Machine-learning estimates, not calculations

When S on As's site next to Se on As's site in CuAu-I ordered InGaAs2 [P-4m2] (an ordered alloy) is calculated with ML-estimated HSE06, the binding energy (E_F at midgap, isolated defects minus complex) is -0.27 eV. When As on Si's site next to interstitial Cu in 4H-SiC [P63mc] is calculated with surrogate HSE06 (remark: shallow levels aren't counted), the trap depth E_c − E_t (+/0) is 1.02 eV. When S migration by the interstitial mechanism in CaF2 [Fm-3m] (fluorite-type, charge +2) is calculated with ML-predicted HSE06, the migration barrier is 1.3 eV. We ran ML-estimated r2SCAN on interstitial molybdenum (Mo_i) diffusion in SnO2 [No. 136] (rutile, q = +2) and found that its migration barrier is 1.12 eV.